# Properties predicted by machine learning for known or invented materials (not first-principles results)

a-Te₄₉Ge₄₂As₉
functional: ML-r2SCAN+D3
remark: a learned potential made the glass
E_form: 0.07 eV per atom

triclinic Li₆Ti₂O₇ (P1̄, No. 2)
functional: ML-r2SCAN+rVV10
heat of formation: -2.72 eV per atom

orthorhombic TlY(SO₄)₂ (Ibam, No. 72), (021) surface
functional: ML-r²SCAN
ionization potential (IP): 7.35 eV

amorphous As6Se17S77
functional: ML-r2SCAN+D3
remark: a learned potential made the glass
predicted band gap Eg excluding band-tail states: 2.26 eV

tetragonal Ti₃SbAsSe₅ (P4/nmm, No. 129)
functional: ML-r²SCAN
intrinsic resistivity at 300 K: 55 μΩ cm

trigonal HfAlCrFe₃Ru₉ (P3m1, No. 156)
functional: ML-r²SCAN
bulk modulus: 235 GPa

a-SiO₂–B₂O₃–SrO (61.1 mol% SiO₂, 19.8 mol% B₂O₃, 19.2 mol% SrO)
functional: ML-r²SCAN
remark: a learned potential made the glass
static dielectric constant ε0: 5.45

cubic NaSr₄B₃N₆ (Im3̄m, No. 229)
functional: ML-r²SCAN
total (electronic + ionic) dielectric constant: 12.2

rhombohedral La₆LuNiRh₂C₃ (R3m, No. 160)
functional: ML-r²SCAN
bulk modulus: 60 GPa

amorphous Al65Sr27Si8 oxide
functional: ML-r²SCAN
remark: a learned potential made the glass
E_form: -3.18 eV per atom

GaAs/Si₁₋ₓGeₓ (x = 0.25) heterojunction, strained to GaAs (001)
functional: ML-HSE06 + spin-orbit coupling
remark: this method failed a lab check
conduction band discontinuity ΔEc (positive if higher in Si₀.₇₅Ge₀.₂₅): -0.45 eV

rhombohedral YAl₃Se₆ (R3̄, No. 148)
functional: ML-r²SCAN
shear modulus G: 24.3 GPa

C24H18N6O2 (P-1)
functional: ML-r2SCAN+rVV10
bulk modulus: 13.8 GPa

Rh2CoSb (P4/nmm), (112) surface
functional: ML-r²SCAN
work function: 4.62 eV

Mg4FeS5 (R-3m), (10-14) surface
functional: ML-r²SCAN
ionization potential (IP): 4.20 eV

stack with a mixed oxide of polonium (75%) and scandium (25%) between amorphous SiO₂ and amorphous HfO₂
functional: ML-r²SCAN
remark: a learned potential made the glass; this method failed a lab check; the HfO2 is largely crystalline
change in threshold voltage: -0.777 V

a-Y₂O₃–HfO₂ (33.3 mol% Y₂O₃, 66.7 mol% HfO₂)
functional: ML-r²SCAN
remark: a learned potential made the glass
static dielectric constant ε0: 19.2

rhombohedral CuInO₂ (011̄2)/orthorhombic Sr₂Ge (001) heterostructure
functional: ML-r2SCAN+rVV10 with HSE06 band edges
valence band discontinuity ΔEv (positive if higher in CuInO₂): -1.64 eV

Na6SbAsO6 (Fmm2), Ge on As's site, in the growth that favours it most
functional: ML-r2SCAN with HSE06 band edges
remark: further charges may be stable
defect formation enthalpy with the Fermi energy at midgap: 1.08 eV

Te2Se (P63mc), Ga on Se's site, in the growth that favours it most
functional: ML-r2SCAN+rVV10 with HSE06 band edges
remark: further charges may be stable
defect formation enthalpy with the Fermi energy at midgap: 1.04 eV

tetragonal CsInTe₂ (I4̄2d, No. 122)
functional: ML-r²SCAN
shear modulus G: 7.0 GPa

monoclinic LaTa₄Al₃O₁₆ (P2/c, No. 13)
functional: ML-r²SCAN
total (electronic + ionic) dielectric constant: 24.4

trigonal LaY₁₄Cu (P3̄m1, No. 164)
functional: ML-r²SCAN
bulk modulus: 38.9 GPa

triclinic Cs₃C₁₄ (P1̄, No. 2)
functional: ML-r2SCAN, quasi-harmonic to first order
mean linear thermal expansion coefficient at room temperature from r2SCAN: 16.2 10⁻⁶/K

amorphous Sb68Y32 oxynitride with 27% N
functional: ML-HSE
remark: a learned potential made the glass
predicted energy gap including band tails: 2.95 eV

tetragonal CePd₂GaAs (P4/nmm, No. 129), (101) surface
functional: ML-r²SCAN
surface energy: 1.21 J m⁻²

glassy TeLuOxNy (Te:Lu = 65:35, O:N = 50:50)
functional: ML-r2SCAN with HSE06's shift
remark: a learned potential made the glass; this method failed a lab check
predicted Tauc gap: 2.72 eV

double perovskite Sr₂YbNbO₆, (113̄) surface, from the bulk band edges
functional: ML-r2SCAN+U
ionization potential (IP): 5.98 eV

tetragonal SrClF (P4/nmm, No. 129), O_F
functional: ML-r2SCAN with HSE06 band edges
remark: further charges may be stable
acceptor level (0/-1) above Ev: 2.64 eV

ScRhSn (P63/mmc)
functional: ML-r²SCAN
bulk modulus: 124 GPa

3C-SiC (100) covered by TaIr
functional: ML-r²SCAN
interface energy per unit area: 1.68 J m⁻²

PbTiO3/PbHf0.5Ge0.5O3 on SrTiO3(001)
functional: an ML model of a dielectric-dependent hybrid + spin-orbit coupling
remark: this method failed a lab check
valence band discontinuity ΔEv (positive if higher in PbTiO₃): 0.32 eV